Surrogate-model predictions for possibly hypothetical materials:

ML-r²SCAN run on Ti₆Si₇Ir₂Pd₂Pt₁₈ [Cmc2₁] finished: speed of sound (longitudinal) = 4.81 km s⁻¹
ML-r2SCAN+rVV10 run on ZrSmGe₂ [R3̄m] finished: speed of sound (longitudinal) = 4.56 km s⁻¹
ML-r2SCAN+rVV10 run on Tl2Ge3TeHSe2O6 [C2/m] finished: speed of sound (longitudinal) = 2.55 km s⁻¹
ML-r²SCAN run on Al₈C₃N₄ [R3̄m] finished: speed of sound (longitudinal) = 10.21 km s⁻¹
ML-r²SCAN run on RuGaSc [Imma] finished: speed of sound (longitudinal) = 5.62 km s⁻¹
ML-r²SCAN run on Bi₂Pt₂ZrY [Imm2] finished: speed of sound (longitudinal) = 3.81 km s⁻¹
ML-r²SCAN run on In₈NiMg₂ [P4/mmm] finished: speed of sound (longitudinal) = 3.18 km s⁻¹
ML-r2SCAN+rVV10 run on AlIn₇Sb₈ [F4̄3m] finished: speed of sound (longitudinal) = 3.76 km s⁻¹
ML-r²SCAN run on Sn₆CoMn₃O₆ [P6̄m2] finished: speed of sound (longitudinal) = 4.61 km s⁻¹
ML-r²SCAN run on Al₂BiLaS₆ [Pmn2₁] finished: speed of sound (longitudinal) = 4.36 km s⁻¹
ML-r2SCAN+U run on Ag₁₂Cr₄Cu [P1] finished: speed of sound (longitudinal) = 4.03 km s⁻¹
ML-r²SCAN run on Sn₆AlCa₈Ge [P4/mmm] finished: speed of sound (longitudinal) = 4.26 km s⁻¹
ML-r²SCAN run on Ge2Si2O7 [C2] finished: speed of sound (longitudinal) = 5.30 km s⁻¹
ML-r²SCAN run on NiCo₃La₂ [R3̄m] finished: speed of sound (longitudinal) = 3.93 km s⁻¹
ML-r2SCAN+rVV10 run on InGaSe3 [Cc] finished: speed of sound (longitudinal) = 3.29 km s⁻¹
ML-r²SCAN run on NiCo4NbS8 [R3m] finished: speed of sound (longitudinal) = 6.13 km s⁻¹